Rough figures, taken from calculations and perturbed at random.

Based on approximate r²SCAN+rVV10 with HSE06 band edges, the Schottky barrier Φn for the V5Si3 (100) [I4/mcm]/BaZrN2 (001) [P4/nmm] interface (remark: this method failed a lab check: a barrier's change between two metals on one substrate) is estimated at 0.07 eV.
The approximate r²SCAN+rVV10 with HSE06 band edges result for the Schottky barrier Φn of 1L-PtS2 supported on Ag (100) (remark: this method failed a lab check: a barrier's change between two contacts, against spectra) is about 0.77 eV.
For TaRu on Ga2AsP(001) (remark: this method failed its lab check), approximate r²SCAN with HSE06 band edges gives the Schottky barrier Φn as 0.98 eV.
The value we adopt for the approximate r²SCAN with HSE06 band edges Schottky barrier Φn of AuAl2 on β-Ga2O3(100) (remark: this method failed its lab check) is 0.86 eV.
